# Learned estimates of DFT results for possibly hypothetical materials (not simulated directly)

At the ML-r2SCAN+U+rVV10 level, the (0001) surface of TmY2O3BrCl2 (P-3m1) (remark: 4f levels left out) shows an ionization potential of 7.74 eV. At the ML-r2SCAN+U+rVV10 level, Zn$_5$Ru$_6$O$_{12}$(02-1) surface (No. 2) shows an ionization potential of 4.58 eV.